Task: estimate the ML-r²SCAN result for Y2MgIn3Ga2Sn5 (Cmc21).
Answer: ΔEf -0.27 eV atom⁻¹